Approximate values from a learned model for known or invented materials (not calculations)

According to ML-r2SCAN+rVV10 with HSE06 band edges, an Au(111) coating on ScN(001) has an electron injection barrier of 0.18 eV. According to ML-r2SCAN, the NaHf2N3(11-20) surface [#164] has a surface formation energy of 1.73 J/m2. At the ML-r2SCAN+rVV10 level, Mg2HgZnS4 [#121] shows a κL (avg., isotopically pure, 300 K, r2SCAN-BTE) of 3.9 W/(m K). At the ML-r2SCAN+rVV10 level, a Ru(0001) coating on CaWO4(001) (remark: this method failed a lab check) shows a separation work of 0.97 J/m2. According to ML-HSE06, the BiIr3S6(0001) surface [#163] (from the bulk band edges) has an E_vac − E_VBM of 4.25 eV. According to ML-HSE06, the Ni_{Mg} defect in Mg2SnGeN4 [#31] (remark: further charges may be stable) has a (0/-1) defect level above the top of the valence band of 2.80 eV. According to ML-r2SCAN+rVV10, monolayer BiOBr on Fe(110) has a rigid work of separation of 0.62 J/m2. According to an ML model of the study of a defect (r2SCAN, against HSE06's band edges, with one trapped carrier's self-interaction removed), the Zr_{Pr} defect in CoPrO3 [#221] (remark: further charges may be stable) has a defect formation enthalpy at mid-gap EF under the growth conditions most favourable to the defect of 1.42 eV.